Estimates from a network trained on simulations for possibly hypothetical materials.

Q: What does ML-DFT-PBEsol give for Ga₃Co₂Si₆₄Ge₂ (120) (space group Amm2)?
A: The work function is 4.73 eV.